an ML model of a dielectric-dependent hybrid + SOC predicts that the LaInO3–YGa0.25Lu0.75O3 heterointerface, coherently strained to (001)-oriented YGa0.25Lu0.75O3 (remark: this method failed a lab check) has a VBO (first layer − the second layer) of -0.13 eV.